According to ML-HSE06+SOC, the Zn$_{x}$Cd$_{1-x}$Se (x = 0.9375)–Zn$_{x}$Mg$_{1-x}$S (x = 0.5) heterointerface on ZnS$_{0.9375}$Se$_{0.0625}$(001) (remark: this method failed a lab check) has an electron barrier from the first layer into the second of 0.32 eV.
At the ML-HSE06+SOC level, the InAs–In$_{0.0625}$Al$_{0.4375}$Ga$_{0.5}$As$_{0.25}$Sb$_{0.75}$ heterointerface on AlP$_{0.3125}$Sb$_{0.6875}$(001) (remark: this method failed a lab check) shows an electron barrier from the first layer into the second of 1.17 eV.
According to ML-HSE06+SOC, the GaN–In$_{0.3125}$Al$_{0.625}$Ga$_{0.0625}$N heterointerface on Al$_{0.1875}$Ga$_{0.8125}$N(10−10) (remark: this method failed a lab check) has an electron barrier from the first layer into the second of -0.27 eV.
According to ML-HSE06+SOC, the In$_{0.0625}$Al$_{0.9375}$As$_{0.8125}$P$_{0.1875}$–GaAs$_{1-x}$P$_{x}$ (x = 0.1875) heterointerface on GaAs(001) (remark: this method failed a lab check) has an electron barrier from the first layer into the second of 0.05 eV.
At the ML-HSE06+SOC level, the In$_{x}$Ga$_{1-x}$As (x = 0.75)–GaAs$_{1-x}$Sb$_{x}$ (x = 0.4375) heterointerface on InP(001) (remark: this method failed a lab check) shows an electron barrier from the first layer into the second of 0.53 eV.
At the ML-HSE06+SOC level, the In$_{x}$Al$_{1-x}$As (x = 0.8125)–In$_{0.6875}$Al$_{0.3125}$As$_{0.5625}$Sb$_{0.4375}$ heterointerface on GaSb(001) (remark: this method failed a lab check) shows an electron barrier from the first layer into the second of 0.38 eV.
At the ML-HSE06+SOC level, the In$_{x}$Ga$_{1-x}$As (x = 0.5)–In$_{0.5}$Al$_{0.5}$As$_{0.375}$P$_{0.625}$ heterointerface on In$_{0.625}$Al$_{0.375}$As(001) (remark: this method failed a lab check) shows an electron barrier from the first layer into the second of 0.74 eV.
According to ML-HSE06+SOC, the InAs$_{1-x}$P$_{x}$ (x = 0.5)–Al$_{0.5}$Ga$_{0.5}$P$_{0.25}$Sb$_{0.75}$ heterointerface on InP(110) (remark: this method failed a lab check) has an electron barrier from the first layer into the second of 0.72 eV.
At the ML-HSE06+SOC level, the CdS$_{1-x}$Se$_{x}$ (x = 0.375)–Hg$_{x}$Mg$_{1-x}$S (x = 0.125) heterointerface on ZnTe(001) (remark: this method failed a lab check) shows an electron barrier from the first layer into the second of 0.77 eV.
At the ML-HSE06+SOC level, the AlAs–In$_{0.0625}$Al$_{0.8125}$Ga$_{0.125}$As heterointerface on InP(110) (remark: this method failed a lab check) shows an electron barrier from the first layer into the second of 0.03 eV.
According to ML-HSE06+SOC, the InP–Cd$_{x}$Mg$_{1-x}$S (x = 0.875) heterointerface on InP(001) (remark: this method failed a lab check) has an electron barrier from the first layer into the second of -0.06 eV.
At the ML-HSE06+SOC level, the In$_{x}$Al$_{1-x}$P (x = 0.75)–In$_{0.5625}$Al$_{0.4375}$As$_{0.6875}$Sb$_{0.3125}$ heterointerface on In$_{0.35}$Ga$_{0.65}$As(001) (remark: this method failed a lab check) shows an electron barrier from the first layer into the second of -0.08 eV.
According to ML-HSE06+SOC, the In$_{0.125}$Ga$_{0.875}$As$_{0.25}$P$_{0.75}$–AlAs heterointerface on AlP$_{0.75}$Sb$_{0.25}$(001) (remark: this method failed a lab check) has an electron barrier from the first layer into the second of -0.17 eV.
According to ML-HSE06+SOC, the ZnS$_{1-x}$Te$_{x}$ (x = 0.3125)–Al$_{x}$Ga$_{1-x}$P (x = 0.75) heterointerface on Al$_{0.4375}$Ga$_{0.5625}$P(001) (remark: this method failed a lab check) has an electron barrier from the first layer into the second of -0.26 eV.
According to ML-HSE06+SOC, the Ge–Al$_{x}$Ga$_{1-x}$As (x = 0.1875) heterointerface on Ge(001) (remark: this method failed a lab check) has an electron barrier from the first layer into the second of 0.08 eV.
According to ML-HSE06+SOC, Al0.0625Ga0.9375As0.5Sb0.5/In0.4375Al0.5625As0.125Sb0.875 on GaAs0.0625Sb0.9375(001) (remark: this method failed a lab check) has an electron barrier from the first layer into the second of 0.72 eV.
At the ML-HSE06+SOC level, the GaSb–Zn$_{0.375}$Cd$_{0.1875}$Mg$_{0.4375}$S$_{0.4375}$Se$_{0.5625}$ heterointerface on InP(001) (remark: this method failed a lab check) shows an electron barrier from the first layer into the second of -0.23 eV.
According to ML-HSE06+SOC, the Al$_{x}$Ga$_{1-x}$As (x = 0.4375)–Al$_{0.625}$Ga$_{0.375}$As$_{0.625}$P$_{0.375}$ heterointerface on GaAs$_{0.875}$P$_{0.125}$(001) (remark: this method failed a lab check) has an electron barrier from the first layer into the second of -0.25 eV.
At the ML-HSE06+SOC level, the Zn$_{0.75}$Cd$_{0.25}$Se$_{0.625}$Te$_{0.375}$–Hg$_{0.375}$Zn$_{0.625}$Se$_{0.4375}$Te$_{0.5625}$ heterointerface on CdS$_{0.5625}$Te$_{0.4375}$(001) (remark: this method failed a lab check) shows an electron barrier from the first layer into the second of -0.41 eV.
At the ML-HSE06+SOC level, the GaP–In$_{x}$Ga$_{1-x}$P (x = 0.3125) heterointerface on Al$_{0.3125}$Ga$_{0.6875}$As(001) (remark: this method failed a lab check) shows an electron barrier from the first layer into the second of 0.24 eV.
According to ML-HSE06+SOC, the InAs$_{1-x}$Sb$_{x}$ (x = 0.375)–AlAs$_{0.3125}$P$_{0.375}$Sb$_{0.3125}$ heterointerface on InAs(001) (remark: this method failed a lab check) has an electron barrier from the first layer into the second of 0.58 eV.
According to ML-HSE06+SOC, the GaAs–Al$_{0.4375}$Ga$_{0.5625}$As$_{0.75}$P$_{0.25}$ heterointerface on InP(001) (remark: this method failed a lab check) has an electron barrier from the first layer into the second of 0.40 eV.
According to ML-HSE06+SOC, the AlP–In$_{0.4375}$Al$_{0.1875}$Ga$_{0.375}$As$_{0.375}$P$_{0.625}$ heterointerface on InP(001) (remark: this method failed a lab check) has an electron barrier from the first layer into the second of 0.25 eV.
At the ML-HSE06+SOC level, the AlAs–Al$_{x}$Ga$_{1-x}$P (x = 0.5625) heterointerface on GaAs(001) (remark: this method failed a lab check) shows an electron barrier from the first layer into the second of -0.23 eV.